# Output of a DFT surrogate for materials that may not exist

ML-r²SCAN+U predicts that CoHf(BO3)2 [R-3, #148] has a formation energy of -2.8 eV/atom. ML-r²SCAN+D3 predicts that amorphous Ga8Se12Te80 (remark: a learned potential made the glass) has a formation energy of 0.0 eV/atom. ML-RPBE predicts that the (111) surface plane of ZrGa3 [Pm-3m, #221] has an adsorption energy of H by RPBE of 0.2 eV. ML-r2SCAN predicts that Ag7Te [Fm-3m, #225] has a bulk modulus of 89 GPa. ML-r2SCAN predicts that a film of Pt2Sn3 on Si (110) has an interface energy of 0.5 J/m². ML-r²SCAN+rVV10 gives K4Rb2BiAs [P-6m2] a hole mass of 3.0 m_e. ML-r²SCAN+rVV10 with HSE06 band edges predicts that interstitial H in HfS2 [R-3m, #166] (remark: further charges may be stable) has a transition level above valence band (+1/0) of 1.8 eV. ML-HSE06 predicts that the (10-10) surface plane of TlGa11As12 [P3m1, #156] (from the bulk band edges) has an ionization energy of 5.1 eV. ML-r²SCAN+D3 gives glassy Ge14Se23S63 (at.%) (remark: a learned potential made the glass) a formation energy of -0.1 eV/atom. ML-r²SCAN+rVV10 gives PaGe [Fm-3m] a bulk modulus of 108 GPa. ML-HSE06 predicts that KMo(SO4)2 [P-3, #147] has an electronic permittivity of 2.6. an ML model of a learned potential predicts that glassy La0.52Si0.48O1.331N0.273 has a density of 4.8 g/cm³. ML-r²SCAN+U gives K3Al2(AsO4)3 [Pc] a formation energy of -2.2 eV/atom. ML-HSE06 with spin–orbit coupling predicts that the Ga0.5625In0.4375P/Ga0.5In0.5P heterojunction on a (110) Zn0.5Mg0.5Se substrate (remark: this method failed a lab check) has a hole barrier from the first layer into the second of 0.0 eV. ML-DD-RSH-CAM with spin-orbit coupling gives AgZn2FeSe4 [I-42m, #121] a predicted band gap of 2.0 eV. ML-r²SCAN+rVV10 predicts that glassy (HfO2)0.562(La2O3)0.25(ZrO2)0.187 (remark: a learned potential made the glass) has a density of 7.5 g/cm³. ML-r²SCAN+rVV10 with HSE06 band edges predicts that Li substituting for Sr in SrSn3S4 [Pm, #6] (in the growth regime where the defect forms most readily) (remark: further charges may be stable) has a formation energy with Fermi level in mid gap of 0.0 eV. ML-r2SCAN predicts that the (100) surface plane of Eu3Si6N11 [P4bm, #100] (from the bulk band edges) has an ionization energy of 4.5 eV. ML-r²SCAN+rVV10 predicts that VN (100) (Fm-3m) covered by Li2S (110) (Fm-3m) (remark: this method failed a lab check) has a work of separation of 0.7 J/m². ML-r²SCAN+rVV10 gives glassy (Bi2O3)0.471(SiO2)0.294(WO3)0.235 (remark: a learned potential made the glass) a density of 7.2 g/cm³. ML-r²SCAN with HSE06 band edges gives Rb on P's site in Rb2PO3 [C2/m] (in the growth that favours it most) (remark: further charges may be stable) a formation energy with Fermi level in mid gap of 3.7 eV. ML-r²SCAN with HSE06's shift gives glassy (Al2O3)0.185(SiO2)0.358(BaO)0.318(B2O3)0.139 (remark: a learned potential made the glass; this method failed a lab check) a predicted Tauc gap of 6.3 eV. ML-r²SCAN+rVV10 with HSE06 band edges predicts that monolayer PtTe2 on VN(100) (remark: this method failed a lab check) has an electron barrier of 0.5 eV. ML-r²SCAN+rVV10 gives C8Rb10BaF4O8 [P-1, #2] a mean electron effective mass of 1.4 m_e. ML-HSE06 predicts that Ni2AuN2 [P-3m1, #164] has a predicted band gap of 0.0 eV. ML-r²SCAN+rVV10 with HSE06 band edges predicts that the GeSe monolayer/Cr (110) interface (remark: this method failed a lab check) has an electron barrier of 1.0 eV. ML-r²SCAN+rVV10 predicts that glassy B (ρ = 2.771 g/cm³) (remark: a learned potential made the glass) has a formation energy of 0.2 eV/atom. ML-r²SCAN+rVV10 predicts that Na2Th2S5 [Cmce, #64] has a mean electron effective mass of 1.1 m_e. ML-r2SCAN gives Fe2Au [I41/amd] a predicted band gap of 0.0 eV. ML-r2SCAN gives SrFeCr4Se8 [F-43m, #216] a mean electron effective mass of 2.1 m_e. ML-r²SCAN with HSE06 band edges predicts that an O self-interstitial in SrSn(PO4)2 [C2/c, #15] (in the growth regime where the defect forms most readily) (remark: further charges may be stable) has a formation energy with Fermi level in mid gap of 3.2 eV. ML-r²SCAN with hybrid band edges gives amorphous Y0.7Hf0.3O1.65 on GaN (remark: a learned potential made the glass; this method failed a lab check) an electron barrier of 1.6 eV.